Approximate values from a learned model (not first-principles results):

With ML-r²SCAN+rVV10, we obtain for LiBa2Ta3O9 in P-3m1 a total magnetic moment per atom of 0.00 μB per atom.
With ML-r²SCANh, we obtain for TiCrMo2O8 in C2/m a total magnetic moment per atom of 0.06 μB per atom.
With ML-r²SCAN+rVV10, we obtain for OSZn₂ in P4/nmm, No. 129 a total magnetic moment per atom of 0.00 μB per atom.
Calculations on B₃Re₂ in P-6m2, No. 187 with ML-DFT-r2SCAN yield a total magnetic moment per atom of 0.00 μB per atom.